Estimates for ideal, clean interfaces

ML-r2SCAN+rVV10 predicts that P2_1/m Nb2Se3(10-1) deposited on P2_12_12 Pd7Se4(100) has a separation work of 1.1 J/m².
ML-r2SCAN+rVV10 gives P6_3/mmc Hf(10-11) deposited on P6_322 Ni3N(11-21) a separation work of 5.8 J/m².
ML-r2SCAN+rVV10 predicts that Cmcm ZrSi2(001) on Pm-3m YZn(110) has a separation work of 2.8 J/m².
ML-r2SCAN+rVV10 predicts that Pmmn Ag3Sn(021) deposited on P6/mmm ZrB2(10-11) has a separation work of 2.1 J/m².
ML-r2SCAN+rVV10 gives Pm-3n Nb3Au(100) deposited on I4/mmm TiAl3(112) a separation work of 4 J/m².
ML-r2SCAN+rVV10 gives P-42_1m BaSe3(100) deposited on R-3m KYS2(10-11) a separation work of 0.8 J/m².
ML-r2SCAN+rVV10 gives Fm-3m LuS(100) deposited on Pm-3m SrHg(100) a separation work of 1.4 J/m².
ML-r2SCAN+rVV10 gives F-43m CdS(111)A deposited on R-3m RbErS2(0001) a separation work of 0.3 J/m².
ML-r2SCAN+rVV10 predicts that Fd-3m HfW2(100) deposited on Pm-3m ZrRh3(100) has a separation work of 5.9 J/m².
ML-r2SCAN+rVV10 predicts that Fm-3m Al(100) deposited on P-6m2 NbN(10-12) has a separation work of 3.4 J/m².
ML-r2SCAN+rVV10 predicts that P4/mcc NbTe4(100) on P-3m1 MgI2(0001) (remark: this method failed a lab check: work of separation) has a separation work of 0.2 J/m².
ML-r2SCAN+rVV10 predicts that Fd-3m Ti2C(100) deposited on P6_3/mcm Ta5N6(0001) has a separation work of 2.3 J/m².
ML-r2SCAN+rVV10 gives Pnma NiGe(101) on Fm-3m K2O(111) (remark: this method failed a lab check: work of separation) a separation work of 0.7 J/m².
ML-r2SCAN+rVV10 predicts that P-31m CaSb2O6(10-11) deposited on Immm CsO(011) has a separation work of 0.5 J/m².
ML-r2SCAN+rVV10 gives I4_1md NbP(001) deposited on Pm-3m ScAl3(100) a separation work of 3.8 J/m².
ML-r2SCAN+rVV10 gives Pca2_1 HfO2(100) deposited on R-3 BaSnF6(10-10) a separation work of 1.3 J/m².